crystal & theory & remark & ideal work of separation (W_sep) [J/m2] \\
\hline
P-4m2 Ga2AsP(001) [zincblende (100)] on R-3m NaInSe2(11-20) & ML-r2SCAN+rVV10 & this method failed a lab check & 0.79 \\